Read every value below as a machine-learned estimate of what the stated method would give, not as a calculation or measurement. Some random noise has been added.

Next is the nearest-neighbour pair of a single Au atom replacing Y and an interstitial H atom in Y2O3, where ML-estimated HSE06 puts the pairing energy (isolated neutral defects minus neutral pair, positive if bound) at 4.41 eV.
The work of separation (relaxed, with the impurity staying on whichever surface gives the lower energy) obtained with ML-estimated r2SCAN for the Cr(110)/Zr-ended Zr2SnC(0001) (211 MAX structure) interface after the addition of O at an areal density of 8.2 nm^-2 (remark: not checked against measurements) is 2.0 J/m2.
What does ML-estimated r2SCAN+rVV10 give for the interfacial work of separation (both surfaces relaxed, impurity retained by the one that binds it more strongly) of FeB-type TiB(210) covered first with Al at 1/3 monolayer coverage and then with NiAl(110) (remark: this method has passed no lab check, and failed one on pairs that react)? about 2.9 J/m².
Here the binding energy (energy released when two neutral defects form a neutral pair) for the Ni_Zr substitutional defect next to interstitial Ni in ZrO2 is given by ML-estimated HSE06 as 5.41 eV.
This section concerns W2B(101) (CuAl2 structure) covered first with 7.4 atoms of O per square nanometre and then with Sr(111) (remark: not checked against measurements), whose interfacial work of separation in ML-estimated r2SCAN is 1.2 J/m2.
If you need the defect-pair binding energy for one Sb atom in place of a host As atom directly beside an extra Mo atom between lattice sites in AlAs (F-43m) (remark: all defects neutral), ML-estimated HSE06 gives 0.6 eV.
Next is a pair of adjacent defects in monolayer WS2 comprising a vacant S site and one Sc atom adsorbed on the sheet (remark: all defects neutral), where ML-estimated HSE06 puts the defect-defect binding energy at 3.2 eV.
The ML-estimated HSE06 data give the incremental binding energy (separate cluster and interstitial minus the combined complex, all neutral) for a complex of one vacancy and three Se on adjoining lattice sites in Si (Fd-3m) with Hf at an interstitial site attached as about 2.0 eV.
When interstitial W located at the Ge(001)/NiGa (CsCl type) boundary (remark: an idealized interface) is treated with ML-estimated r2SCAN, the segregation energy (minimum dopant energy over interface sites minus its energy within the semiconductor) is -3.1 eV.
The ML-estimated r2SCAN dopant segregation energy (best interface site relative to the semiconductor interior, negative if the interface is preferred) for the TiSi2/Ge(111) heterointerface hosting Si on the Ge sublattice (remark: an idealized interface) is -0.2 eV.
The ML-estimated HSE06 pair stabilization energy (energy saved by combining two neutral defects into a neutral complex) for a pair of adjacent defects in In2O3 comprising C on the O sublattice and a single Sb atom replacing O is 1.5 eV.
As for the NbNi3/Si(001) heterointerface hosting Ni at an interstitial site (remark: an idealized interface), the energy of segregation (dopant at the optimal interface site minus dopant in the semiconductor) with ML-estimated r2SCAN comes out at about -1.12 eV.
The ML-estimated r2SCAN prediction for the interfacial dopant segregation energy of Zr2Si on Si(111) with Ge on a host lattice site at the interface (remark: an idealized interface) is -0.02 eV.
What does ML-estimated HSE06 give for the sequential binding energy (energy with which the preformed neutral cluster holds one further neutral interstitial) of the defect in silicon made by adding the vanadium interstitial to a vacant site bordered by four N in substitutional positions? 0.0 eV.
The ML-estimated r2SCAN result for the energy of segregation (dopant at the optimal interface site minus dopant in the semiconductor) of Ni2Ge on Ge(001) with interstitial Al at the interface (remark: an idealized interface) is -2.3 eV.
ML-estimated HSE06 | a dopant-vacancy complex of composition SV in silicon after capturing an extra Li atom between lattice sites | capture energy (drop in energy on adding one neutral interstitial to the neutral cluster) | 2.19 eV
